Surrogate-model predictions

[estimated r2SCAN+rVV10] Pnma MoGe2(101) on I-43d Sc4C3(110) (remark: this method failed a lab check: work of separation): ideal work of separation (W_sep) = 2.7 J/m^2
[estimated r2SCAN+rVV10] Pm-3n V3Si(111)/P6_3/mmc Ti2GaC(0001) stack: ideal work of separation (W_sep) = 4 J/m^2
[estimated r2SCAN+rVV10] film of Zn(0001) on TiSi-terminated Mn5Si3-structured Ti5Si3(0001) (remark: this method has passed no lab check, and failed one on pairs that react): separation work = 2.2 J/m^2
[estimated r2SCAN+rVV10] Fm-3m ZrC(100)/I-42d ZnSnAs2(110) stack (remark: this method failed a lab check: work of separation): ideal work of separation (W_sep) = 1 J/m^2
[estimated r2SCAN+rVV10] I-4 Cu2ZnSnS4(001)/P4/nmm CaHBr(001) stack: ideal work of separation (W_sep) = 0.4 J/m^2
[estimated r2SCAN+rVV10] I4/mcm Co2B(101)/I4/mcm Mo5Si3(100) stack: ideal work of separation (W_sep) = 4.7 J/m^2
[estimated r2SCAN+rVV10] Pnma TiSi(001)/P6_3mc CdS(11-20) stack (remark: this method failed a lab check: work of separation): ideal work of separation (W_sep) = 1.2 J/m^2
[estimated r2SCAN+rVV10] P6_3/mmc Er(0001)/Fm-3m Au(110) stack: ideal work of separation (W_sep) = 3.8 J/m^2